Surrogate-model predictions

{"compound": "cubic Mo3Si(110)/L10 NbIr(101)", "method": "ML-r2SCAN+rVV10", "ideal work of separation [J m-2]": 4.5}
{"compound": "orthorhombic YSi(001)/hexagonal Nb4AlC3(0001)", "method": "ML-r2SCAN+rVV10", "ideal work of separation [J m-2]": 3}
{"compound": "tetragonal LaCuOSe(100)/cubic PbS(100)", "method": "ML-r2SCAN+rVV10", "ideal work of separation [J m-2]": 0.7}
{"compound": "cubic Fe(100)/trigonal AgScSe2(0001)", "method": "ML-r2SCAN+rVV10", "remark": "this method failed a lab check: work of separation", "ideal work of separation [J m-2]": 1.3}